Estimates for ideal, clean interfaces

At the ML-r2SCAN+rVV10 level, the Au(001)–YAlO$_3$(001) (orthorhombic perovskite type) interface (remark: this method failed a lab check: a work of adhesion's change between two substrates) shows a work of separation of 1 J/m^2.

At the ML-r2SCAN+rVV10 level, bcc Nb(110)/rhombohedral Zr$_3$O(0001) shows a work of separation of 4.3 J/m^2.

According to ML-r2SCAN+rVV10, P4/nmm CaHBr(001) on F-43m InP(100) has a work of separation of 0.2 J/m^2.

According to ML-r2SCAN+rVV10, orthorhombic Ta$_5$B$_6$(010)/cubic PbTiO$_3$(110) (remark: this method failed a lab check: work of separation) has a work of separation of 2.1 J/m^2.

According to ML-r2SCAN+rVV10, hexagonal Be(10$\bar{1}$1)/orthorhombic CaCl$_2$(010) (remark: this method failed a lab check: work of separation) has a work of separation of 0.4 J/m^2.

According to ML-r2SCAN+rVV10, cubic LaZn(110)/rock-salt NdSb(100) has a work of separation of 1.3 J/m^2.

According to ML-r2SCAN+rVV10, bcc Ta(110)/δ-NbN(100) has a work of separation of 3.3 J/m^2.

At the ML-r2SCAN+rVV10 level, cubic La$_2$O$_3$(110)/monoclinic LaTaO$_4$(100) shows a work of separation of 2.1 J/m^2.

According to ML-r2SCAN+rVV10, cubic Fe(111)/rhombohedral Al$_4$C$_3$(0001) (remark: this method failed a lab check: work of separation) has a work of separation of 1.7 J/m^2.

At the ML-r2SCAN+rVV10 level, NaTl-type LiGa(111)/trigonal SrMg$_2$Bi$_2$(10$\bar{1}$1) (remark: this method failed a lab check: work of separation) shows a work of separation of 0.7 J/m^2.

At the ML-r2SCAN+rVV10 level, P6/mmm ZrB2(10-11) on P42/mnm MgF2(110) (remark: this method failed a lab check: work of separation) shows a work of separation of 0.7 J/m^2.

At the ML-r2SCAN+rVV10 level, P63/mmc Ti2GaC(0001) on Cmmm Ta5B6(010) shows a work of separation of 5.8 J/m^2.